Crystal; Method; Remark; Result
amorphous Al1O0.6N0.6 on Ge; ML-r²SCAN with hybrid band edges; "a learned potential made the glass; this method failed a lab check"; conduction band offset (barrier for electrons) 2.00 eV
Pd(001) on SrHfO3(001) (orthorhombic perovskite structure); ML-r²SCAN+rVV10 with HSE06 band edges; -; electron injection barrier 2.69 eV